Machine-learning estimates, not calculations

When R-3m Bi2Te3(0001) on F-43m InAs(111)A is calculated with ML-estimated r²SCAN+rVV10, the work of separation is 0.35 J/m². We ran ML-estimated r²SCAN+rVV10 on a rutile-type RuO2(100)/tetragonal TaAs(001) stack and found that its work of separation is 4.67 J/m². When a tetragonal Na2HgO2(001)/pyrite-type PtAs2(110) stack is calculated with ML-estimated r²SCAN+rVV10, the work of separation is 0.45 J/m². When a D8m W5Si3(110)/cubic SrTl(110) stack is calculated with ML-estimated r²SCAN+rVV10, the work of separation is 2.09 J/m². We ran ML-estimated r²SCAN+rVV10 on a hexagonal Nb3Se4(10-10)/orthorhombic Si2N2O(110) stack (remark: this method failed a lab check: work of separation) and found that its work of separation is 1.43 J/m². We ran ML-estimated r²SCAN+rVV10 on a MgCu2-type ScNi2(111)/face-centered cubic Au(100) stack and found that its work of separation is 3.5 J/m². We ran ML-estimated r²SCAN+rVV10 on a face-centered cubic Pd(100)/fluorite-type PtIn2(111) stack and found that its work of separation is 2.69 J/m². When a cubic TiC(100)/cubic TiNiSn(110) stack is calculated with ML-estimated r²SCAN+rVV10 (remark: this method failed a lab check: work of separation), the work of separation is 2.55 J/m².